Estimates from a network trained on simulations for materials that may not exist

ML-r2SCAN meta-GGA gives orthorhombic RhIr2Zr3 [Cmm2, orthorhombic] an interband ε2 (0.75 eV) of 45.7. ML-r2SCAN meta-GGA gives Hf3NiCu2Au3 [P-62m] an interband ε2 (0.75 eV) of 36.4. ML-r2SCAN meta-GGA gives rhombohedral Zn4Si7Ag4Sn [R-3m, rhombohedral] an interband ε2 (0.75 eV) of 29.1. ML-r2SCAN meta-GGA gives Ni2Rh2GeGa [Pmc21] an interband ε2 (0.75 eV) of 53.